# Values estimated by a neural network for materials that may not exist

crystal	functional	rigid work of separation [J m⁻²]
ML WSi2N4/1T-TaSe2	ML-r2SCAN+rVV10	0.31
ML TiS3/Rh(111)	ML-r2SCAN+rVV10	2.44